glassy P16Ga4Se80 | an ML model of a learned potential | density: 4.03 g cm⁻³
melt-quenched amorphous Mn47B30Co16Nb7 | ML-DFT (r2SCAN) (remark: a learned potential made the glass) | density: 6.75 g cm⁻³
Ca2Ag2SiO5 (space group P-1), neutral O vacancy, O-rich | ML-hybrid DFT (HSE06) | formation energy E_f: 3.11 eV
Bi3Lu/a-Al2O3 interface | ML-DFT (r2SCAN) (remark: a learned potential made the glass; this method failed a lab check) | metal gate effective work function: 3.87 eV
tetragonal Na2VPN4 (space group I-4, No. 82) | ML-DFT (r2SCAN) | CBM effective mass: 1.96 m₀
Cr (110) deposited on TiSi (001) | ML-r²SCAN+rVV10 (remark: this method failed a lab check) | reversible work per unit area to separate the interface into two free surfaces: 3.57 J/m2
Ti4P3/ZnTe (001) | ML-r²SCAN with HSE06 band edges (remark: this method failed a lab check) | n-SBH: 1.30 eV
triclinic Na3Bi2ScS6 (space group P1, No. 1) | ML-DFT (r2SCAN) | hole effective mass: 0.74 m₀
glassy 52.4B2O3-38.7SiO2-8.9Al2O3 (mol%) | ML-r²SCAN+rVV10 (remark: a learned potential made the glass) | density: 2.05 g cm⁻³
AgBr (111) [Fm-3m] covered by NdPt2 (111) [Fd-3m] | ML-r²SCAN+rVV10 with HSE06 band edges (remark: this method failed a lab check; 4f levels left out) | n-SBH: 0.19 eV
Al solute in Pd at 450 K | ML-DFT (r2SCAN) | GB segregation free energy: -0.18 eV
Ga0.9375In0.0625Sb–In0.5Al0.5P0.3125Sb0.6875 heterointerface, pseudomorphic on GaSb(001) | ML-HSE06 + SOC (remark: this method failed a lab check) | valence-band offset (In0.0625Ga0.9375Sb minus In0.5Al0.5P0.3125Sb0.6875): 0.41 eV
(10-12)-oriented hexagonal SrInGa surface (space group P-6m2, No. 187) | ML-DFT (r2SCAN) | specific surface energy: 0.74 J/m2
glassy Ge55In6Se39 | ML-r²SCAN+rVV10 (remark: a learned potential made the glass) | density: 5.05 g cm⁻³
glassy Fe59Si27B14 | ML-DFT (r2SCAN) (remark: a learned potential made the glass; the modulus is about 15% above a fully relaxed glass's) | elastic modulus: 179 GPa
ZnAl2SeS3 (space group P1), (010) surface | ML-DFT (r2SCAN) | specific surface energy: 0.62 J/m2